Surrogate-model predictions for known or invented materials (not first-principles results).

- rubidium lanthanum zirconium fluoride Rb3La3ZrF16 (space group P4122): ML-r²SCAN static dielectric constant κ 9
- Nb5Sb4–InGaP2(001) interface: ML-r²SCAN interfacial energy per unit area (γ_int) 0.7 J m⁻²